Q: What does ML-r2SCAN+rVV10 give for amorphous Ge69In24Si7 oxide (remark: a learned potential made the glass)?
A: The mean bond length is 1.87 Å.

Task: estimate the ML-r2SCAN+rVV10 result for amorphous In–Sn–Al–O (17.8 at.% In, 14.1 at.% Sn, 5.2 at.% Al and 62.8 at.% O) (remark: a learned potential made the glass).
Answer: mean bond length 2.08 Å

Task: estimate the ML-r2SCAN+rVV10 result for amorphous Si59Co41 oxynitride with 22% N (remark: a learned potential made the glass).
Answer: mean bond length 1.81 Å

Q: What does ML-r2SCAN+rVV10 give for amorphous GeSeS (atomic ratio Ge:Se:S = 26:12:62) (remark: a learned potential made the glass)?
A: The mean bond length is 2.23 Å.

Q: What does ML-r2SCAN+rVV10 give for amorphous In–Ga–Zn–O (15.8 at.% In, 13.6 at.% Ga, 13.2 at.% Zn and 57.4 at.% O) (remark: a learned potential made the glass)?
A: The mean bond length is 2.03 Å.

Q: What does ML-r2SCAN+rVV10 give for amorphous Ga78Sr12Al7Zr3 oxide (remark: a learned potential made the glass)?
A: The mean bond length is 2.01 Å.

Task: estimate the ML-r2SCAN+rVV10 result for amorphous La86Zr14 oxide (remark: a learned potential made the glass).
Answer: mean bond length 2.41 Å

Task: estimate the ML-r2SCAN+rVV10 result for amorphous Si35H44C21 at 2.251 g/cm³ (remark: a learned potential made the glass).
Answer: mean bond length 1.95 Å

Q: What does ML-r2SCAN+rVV10 give for amorphous Ta–Zr–Lu–O (12.4 at.% Ta, 12.1 at.% Zr, 8.2 at.% Lu and 67.4 at.% O) (remark: a learned potential made the glass)?
A: The mean bond length is 2.11 Å.

Task: estimate the ML-r2SCAN+rVV10 result for amorphous Si80Ni20 oxynitride with 20% N (remark: a learned potential made the glass).
Answer: mean bond length 1.72 Å

Q: What does ML-r2SCAN+rVV10 give for amorphous Mg–Zr–Hf–O (19.5 at.% Mg, 17.5 at.% Zr, 2.8 at.% Hf and 60.2 at.% O) (remark: a learned potential made the glass)?
A: The mean bond length is 2.08 Å.

Task: estimate the ML-r2SCAN+rVV10 result for amorphous Ge49As13Se38 (remark: a learned potential made the glass).
Answer: mean bond length 2.47 Å